Surrogate-model predictions

Q: What does ML-predicted r²SCAN+rVV10 give for Nb(110) [Im-3m] on top of Ag3Sn(001) [Pmmn]?
A: The ideal work of separation (W_sep) is 2.89 J m⁻².

Q: What does ML-predicted r²SCAN+rVV10 give for Ho(0001) [P63/mmc] on top of WC(11-20) [P-6m2]?
A: The ideal work of separation (W_sep) is 3.92 J m⁻².

Q: What does ML-predicted r²SCAN+rVV10 give for Zr2InN(10-10) [P63/mmc] on top of TiO2(110) [P42/mnm] (remark: this method failed a lab check: work of separation)?
A: The ideal work of separation (W_sep) is 1.69 J m⁻².

Task: estimate the ML-predicted r²SCAN+rVV10 result for Pm-3m CuAu3(100) on F-43m GaAs(100) (remark: this method failed a lab check: work of separation).
Answer: ideal work of separation (W_sep) 1.98 J m⁻²

Q: What does ML-predicted r²SCAN+rVV10 give for Au(100) [Fm-3m] on top of Ti8Se3(001) [C2/m]?
A: The ideal work of separation (W_sep) is 3.02 J m⁻².

Task: estimate the ML-predicted r²SCAN+rVV10 result for Hf2Si(211) [I4/mcm] on top of RbCl(100) [Fm-3m] (remark: this method failed a lab check: work of separation).
Answer: ideal work of separation (W_sep) 0.52 J m⁻²

Q: What does ML-predicted r²SCAN+rVV10 give for TbAs(100) [Fm-3m] on top of RbHoO2(10-11) [R-3m] (remark: this method failed a lab check: work of separation)?
A: The ideal work of separation (W_sep) is 0.41 J m⁻².

Task: estimate the ML-predicted r²SCAN+rVV10 result for Mo3Te4(10-11) [R-3] on top of YZn(110) [Pm-3m].
Answer: ideal work of separation (W_sep) 1.9 J m⁻²

Q: What does ML-predicted r²SCAN+rVV10 give for YZn(100) [Pm-3m] on top of Ca2Nb2O7(110) [Fd-3m] (remark: this method failed a lab check: work of separation)?
A: The ideal work of separation (W_sep) is 1.63 J m⁻².

Task: estimate the ML-predicted r²SCAN+rVV10 result for V3S(101) [I-42m] on top of LaZn5(11-21) [P6/mmm].
Answer: ideal work of separation (W_sep) 2.89 J m⁻²

Task: estimate the ML-predicted r²SCAN+rVV10 result for LaCu2(0001) [P6/mmm] on top of KCl(100) [Fm-3m] (remark: this method failed a lab check: work of separation).
Answer: ideal work of separation (W_sep) 0.32 J m⁻²

Task: estimate the ML-predicted r²SCAN+rVV10 result for P63/mmc NiSb(10-10) on Fm-3m ScSe(100).
Answer: ideal work of separation (W_sep) 1.17 J m⁻²

Task: estimate the ML-predicted r²SCAN+rVV10 result for K2O(111) [Fm-3m] on top of AlP(100) [F-43m].
Answer: ideal work of separation (W_sep) 0.7 J m⁻²

Task: estimate the ML-predicted r²SCAN+rVV10 result for TiTc(100) [Pm-3m] on top of Al2O3(01-12) [R-3c] (remark: this method failed a lab check: work of separation).
Answer: ideal work of separation (W_sep) 1.59 J m⁻²

Q: What does ML-predicted r²SCAN+rVV10 give for Al(111) [Fm-3m] on top of ScAlN2(110) [Pmc21] [wurtzite (10-10)] (remark: this method failed a lab check: work of separation)?
A: The ideal work of separation (W_sep) is 1.83 J m⁻².

Q: What does ML-predicted r²SCAN+rVV10 give for Pt2B(0001) [P63/mmc] on top of Pd(111) [Fm-3m]?
A: The ideal work of separation (W_sep) is 3.64 J m⁻².

Task: estimate the ML-predicted r²SCAN+rVV10 result for a Ni(001)/NaCl(110) (rock salt structure) stack (remark: this method failed a lab check: a work of adhesion's change between two substrates).
Answer: separation work 0.74 J m⁻²

Task: estimate the ML-predicted r²SCAN+rVV10 result for Co2AlSi2(0001) [P-3m1] on top of RbLuS2(0001) [R-3m] (remark: this method failed a lab check: work of separation).
Answer: ideal work of separation (W_sep) 0.49 J m⁻²

Task: estimate the ML-predicted r²SCAN+rVV10 result for P-3m1 BaMg2Sb2(0001) on R-3m RbErS2(0001).
Answer: ideal work of separation (W_sep) 0.2 J m⁻²

Q: What does ML-predicted r²SCAN+rVV10 give for Cs2GeF6(111) [Fm-3m] on top of NaI(100) [Fm-3m]?
A: The ideal work of separation (W_sep) is 0.19 J m⁻².

Q: What does ML-predicted r²SCAN+rVV10 give for TiRu(110) [Pm-3m] on top of PdTe(0001) [P63/mmc]?
A: The ideal work of separation (W_sep) is 3.26 J m⁻².

Task: estimate the ML-predicted r²SCAN+rVV10 result for V3B2(100) [P4/mbm] on top of IrO2(110) [P42/mnm].
Answer: ideal work of separation (W_sep) 4.45 J m⁻²

Q: What does ML-predicted r²SCAN+rVV10 give for Al(110) [Fm-3m] on top of Ca3WO6(010) [P21/c] (remark: this method failed a lab check: work of separation)?
A: The ideal work of separation (W_sep) is 1.66 J m⁻².

Q: What does ML-predicted r²SCAN+rVV10 give for F-43m SiC(110) on R-3m Sr2NI(10-14)?
A: The ideal work of separation (W_sep) is 1.57 J m⁻².